A fitted model's guesses:

Within ML-r2SCAN, Al₄₈P₅₂ glass (remark: a learned potential made the glass) is found to have a ρ of 3.40 g cm⁻³.

Within ML-r2SCAN+rVV10, Ga₀.₆₅Ti₀.₃₅O₁.₆₇₅ glass (remark: a learned potential made the glass) is found to have a ρ of 4.68 g cm⁻³.

Within ML-r2SCAN+rVV10, In₀.₄₅Sn₀.₄₁Nb₀.₁₄O₁.₈₄₅ glass (remark: a learned potential made the glass) is found to have a ρ of 6.46 g cm⁻³.

Within ML-r2SCAN+rVV10, Al₀.₇₉Ta₀.₂₁O₁.₇₁ glass (remark: a learned potential made the glass) is found to have a ρ of 4.68 g cm⁻³.

Within ML-r2SCAN+rVV10, Ca₃₇Se₃₄Te₂₉ glass (remark: a learned potential made the glass) is found to have a ρ of 4.36 g cm⁻³.

Al₀.₆₁Sr₀.₂₄Ti₀.₁₅O₁.₄₅₅ glass was studied in ML-r2SCAN+rVV10 (remark: a learned potential made the glass), where its ρ equals 3.50 g cm⁻³.

Within ML-r2SCAN+rVV10, Zn₀.₅₄Si₀.₄₆O₁.₄₆ glass (remark: a learned potential made the glass) is found to have a ρ of 3.74 g cm⁻³.

Within ML-r2SCAN+rVV10, Mg₁₅S₂₅Se₃₄Si₂₆ glass (remark: a learned potential made the glass) is found to have a ρ of 2.89 g cm⁻³.

Within ML-r2SCAN+rVV10, Hf₀.₄₄Si₀.₃₁Y₀.₁₅Ti₀.₁O₁.₉₂₅ glass (remark: a learned potential made the glass) is found to have a ρ of 6.04 g cm⁻³.

Hf₀.₅₆Zr₀.₂₆Ti₀.₁₈O₂ glass was studied in ML-r2SCAN+rVV10 (remark: a learned potential made the glass), where its ρ equals 7.54 g cm⁻³.

Within ML-r2SCAN, non-crystalline Co₆₀Cu₁₄Fe₁₅Ta₁₁ (remark: a learned potential made the glass) is found to have a ρ of 10.13 g cm⁻³.

Within ML-r2SCAN, B₄₈Cr₃Fe₃₉Ta₁₀ glass (remark: a learned potential made the glass) is found to have a ρ of 8.37 g cm⁻³.

amorphous Si55La33Ti12 oxide was studied in ML-r2SCAN+rVV10 (remark: a learned potential made the glass), where its ρ equals 4.05 g cm⁻³.

P₄₃Se₂₉Ta₂₈ glass was studied in ML-r2SCAN+rVV10 (remark: a learned potential made the glass), where its ρ equals 6.95 g cm⁻³.

Within ML-r2SCAN+rVV10, Sb₃₄Se₁₀Te₅₆ glass (remark: a learned potential made the glass) is found to have a ρ of 5.79 g cm⁻³.

Within ML-r2SCAN, non-crystalline Ti₀.₅Co₀.₅ (remark: a learned potential made the glass) is found to have a ρ of 6.64 g cm⁻³.

amorphous Co65Mg27P8 oxide was studied in ML-r2SCAN+rVV10 (remark: a learned potential made the glass), where its ρ equals 4.52 g cm⁻³.

Within ML-r2SCAN+rVV10, Ge₂₀La₁₉S₆₁ glass (remark: a learned potential made the glass) is found to have a ρ of 4.16 g cm⁻³.

Within ML-r2SCAN+rVV10, Ti₀.₆₇Nb₀.₃₃O₂.₁₆₅ glass (remark: a learned potential made the glass) is found to have a ρ of 4.17 g cm⁻³.

Nb₀.₈₂Si₀.₁₈O₂.₄₁ glass was studied in ML-r2SCAN+rVV10 (remark: a learned potential made the glass), where its ρ equals 3.78 g cm⁻³.

B₀.₅₅La₀.₄₅O₁.₅ glass was studied in ML-r2SCAN+rVV10 (remark: a learned potential made the glass), where its ρ equals 4.66 g cm⁻³.

P₁₆Se₁₇Sn₅₁Te₁₆ glass was studied in ML-r2SCAN+rVV10 (remark: a learned potential made the glass), where its ρ equals 5.50 g cm⁻³.

Al₀.₄₁B₀.₃₅Ti₀.₂₄O₁.₆₂ glass was studied in ML-r2SCAN+rVV10 (remark: a learned potential made the glass), where its ρ equals 2.93 g cm⁻³.

non-crystalline B₆Fe₆₆Hf₃Ni₂₅ was studied in ML-r2SCAN (remark: a learned potential made the glass), where its ρ equals 8.25 g cm⁻³.